cubic ScPt₃(100)/monoclinic BaBiO₃(001) stack
functional: ML-r²SCAN+rVV10
shortest film–substrate distance: 1.97 Å